# Learned estimates of DFT results for known or invented materials (not calculations)

## interface of Ga$_{0.6875}$In$_{0.3125}$As with Al$_{0.9375}$Ga$_{0.0625}$Sb grown on InP(001)
ML-HSE06 with spin–orbit coupling results
remark: this method failed a lab check
hole barrier from In$_{0.3125}$Ga$_{0.6875}$As into Ga$_{0.0625}$Al$_{0.9375}$Sb: -0.4 eV

## interface of Cd$_{0.9375}$Zn$_{0.0625}$Se with magnesium sulfide grown on Zn$_{0.0625}$Cd$_{0.9375}$Se(001)
ML-HSE06 with spin–orbit coupling results
remark: this method failed a lab check
hole barrier from Zn$_{0.0625}$Cd$_{0.9375}$Se into MgS: 1.2 eV

## interface of AlSb$_{0.5625}$P$_{0.4375}$ with Al$_{0.375}$Ga$_{0.625}$As$_{0.5625}$P$_{0.4375}$ grown on GaAs(110)
ML-HSE06 with spin–orbit coupling results
remark: this method failed a lab check
hole barrier from AlP$_{0.4375}$Sb$_{0.5625}$ into Al$_{0.375}$Ga$_{0.625}$As$_{0.5625}$P$_{0.4375}$: 0.5 eV

## interface of Ge$_{0.78125}$Si$_{0.21875}$ with Ge$_{0.8125}$Si$_{0.1875}$ grown on Si$_{0.75}$Ge$_{0.25}$(001)
ML-HSE06 with spin–orbit coupling results
remark: this method failed a lab check
hole barrier from Si$_{0.21875}$Ge$_{0.78125}$ into Si$_{0.1875}$Ge$_{0.8125}$: 0.0 eV